Machine-learning estimates, not calculations

crystal; case; theory; remark; result
α-Al2O3; vacancy left by a missing Al atom immediately neighbouring C occupying one O site; ML-estimated HSE06; shallow levels aren't counted; location of ε(-4/-5) above the valence band edge 5.64 eV
h-BN; Sn_B-Y_B pair; ML-estimated HSE06; -; charge-neutral pair binding energy 0.59 eV
w-AlN; In occupying one Al site paired with Zn substituting for Al at nearest-neighbour distance; ML-estimated HSE06; -; charge-conserving binding energy for In_Al(0) + Zn_Al(0) → In_Al–Zn_Al(0) 0.03 eV
β-Si3N4; nearest-neighbor pair of a Na interstitial and Ti replacing a Si atom; ML-predicted HSE06; shallow levels aren't counted; ε(-1/-2) − E_V 5.49 eV